Estimates from a network trained on simulations for known or invented materials (not first-principles results)

Compound & Space group & Case & Theory & Remark & Result \\
\hline
Ag1 Ca2 La6 Mg6 O36 W6 & P-1, No. 2 & - & ML-r2SCAN+U+rVV10 & - & G 72 GPa \\
(101) Cl1 La1 Te1 surface & P4/nmm, No. 129 & - & ML-r²SCAN & - & ionization energy 5.59 eV \\
(010) In2 Ir1 Rh2 Ru1 Sn2 surface & C2/m, No. 12 & - & ML-RPBE & - & hydrogen adsorption energy calculated with the RPBE functional -0.43 eV \\
film of a-Nb0.7Ti0.3O1.43N0.61 on GaN & - & - & ML-r2SCAN with hybrid band edges & a learned potential made the glass; this method failed a lab check & conduction band discontinuity (insulator minus the semiconductor) 0.14 eV \\
(021) Ca1 Cs1 I3 surface & Cmcm, No. 63 & - & ML-r2SCAN+rVV10 & - & ionization energy 6.12 eV \\
GaN (000-1) contacted by ZrRu & - & - & ML-r2SCAN with HSE06 band edges & this method failed a lab check & Schottky barrier to the conduction band 0.91 eV \\
Hf1 N2 Zn1 & P3m1, No. 156 & nitrogen vacancy (V(N)) & an ML model of the study of a defect (r2SCAN+rVV10, against HSE06's band edges) & further charges may be stable & defect formation energy at mid-gap under the most favorable growth conditions 1.74 eV \\
Ag2 Ce1 Rb2 Se4 & C2/m, No. 12 & - & ML-r2SCAN+rVV10 & - & hole effective mass 1.26 m0 \\
Ag & Fm-3m & dilute Zn solute & ML-r²SCAN & - & solution energy E_sol (elemental solute reference) -0.06 eV \\
Pd3 S6 Sc2 & Im-3m, No. 229 & sulfur vacancy (V(S)) & ML-HSE & further charges may be stable & charge-state transition level (+1/0) referenced to the VBM 0.83 eV \\
CoSi2 (110)/WC (10-10) junction & - & - & ML-r2SCAN+rVV10 & this method failed a lab check & work of separation per unit area 4.06 J/m² \\
Co3 Hg2 S4 Se1 & I-4m2, No. 119 & V(Co) migration, ion charge: 2, path: the easiest & ML-r2SCAN+rVV10 on a learned potential's paths & - & diffusion energy barrier 1.05 eV \\
amorphous Zr0.41Ba0.32Ti0.14Al0.13O1.615 & - & - & ML-r²SCAN & a learned potential made the glass & static dielectric constant 16.5 \\
amorphous Si71Al17Ti12 oxide & - & - & ML-r²SCAN & a learned potential made the glass & formation energy per atom -2.96 eV atom⁻¹ \\
C2H6O6P2Pd & P21/c, No. 14 & - & ML-r2SCAN+rVV10 & - & predicted bandgap energy 2.17 eV \\
Ni1 O15 Sb6 V2 & P1, No. 1 & - & ML-r2SCAN+U & - & bulk modulus 35.0 GPa \\
amorphous Ga11S46Sb20Si23 & - & - & ML-HSE & a learned potential made the glass & predicted bandgap without tail states 2.09 eV \\
BaGd2O4 & Pnma & Gd and Ba on each other's sites, charge: 0 & ML-r²SCAN & - & E_f (close antisite pair) 1.78 eV \\
Mg in Ru at 650 K & - & - & ML-r²SCAN & - & grain boundary segregation free energy -0.57 eV \\
amorphous Si7Sb7Te66Se20 & - & - & ML-r2SCAN+D3 & a learned potential made the glass & formation energy per atom 0.01 eV atom⁻¹ \\
F3 Fr1 Pb1 & P4/mbm, No. 127 & - & ML-r2SCAN+rVV10 & - & predicted bandgap energy 3.26 eV \\
KCl (110) on CaSnF6 (11-20) & - & - & ML-r2SCAN+rVV10 with HSE06 band edges & - & valence band step from the substrate to the film 3.38 eV \\
(010) Cs2 Ge1 Hg1 surface & Cmcm, No. 63 & - & ML-r²SCAN & - & E_surf 0.16 J/m² \\
(10-1) Hg3 S1 Se2 surface & C2, No. 5 & - & ML-r2SCAN+rVV10 & - & E_surf 0.35 J/m² \\
TiO2 (112) [I41/amd]/SrZn2P2 (0001) junction & - & - & ML-r2SCAN+rVV10 & this method failed a lab check & work of separation per unit area 0.55 J/m² \\
Ba1 Bi2 Se4 & Pnma, No. 62 & - & ML-HSE & - & E_f -0.97 eV atom⁻¹ \\
amorphous Si0.66B0.27Al0.07O1.83 & - & - & ML-r2SCAN+rVV10 & a learned potential made the glass & formation energy per atom -2.87 eV atom⁻¹ \\
Cr2 F9 K3 Rh1 & C2/m, No. 12 & - & ML-r²SCAN & - & hole effective mass 7.0 m0 \\
Bi1 Mg1 Sb1 Sr2 & Cmc21, No. 36 & lithium atom occupying a magnesium lattice site (Li(Mg)), in the growth environment that most promotes this defect & ML-r2SCAN+rVV10 with HSE06 band edges & further charges may be stable & formation energy ΔE_f with the Fermi level at the center of the bandgap 0.21 eV \\
K2VTe3O12 & R-3m & - & ML-r²SCAN & - & conduction-band effective mass 1.80 m0 \\
Fd-3m YPt2(100) on I4/m Ba2CaWO6(110) & - & - & ML-r2SCAN+rVV10 with HSE06 band edges & this method failed a lab check & Schottky barrier to the conduction band 0.45 eV \\
Be3Ir on top of a-HfO2 & - & - & ML-r²SCAN & a learned potential made the glass; this method failed a lab check & effective workfunction Φ_eff 3.59 eV \\